Machine-learning estimates, not calculations

crystal & functional & work of separation per unit area [J/m2] \\
\hline
W$_5$Si$_3$(101) on a SrAg$_5$(10$\bar{1}$0) substrate & surrogate r²SCAN+rVV10 & 2.3 \\
Ca$_2$Si(100) on a SnO$_2$(101) substrate & surrogate r²SCAN+rVV10 & 2.21 \\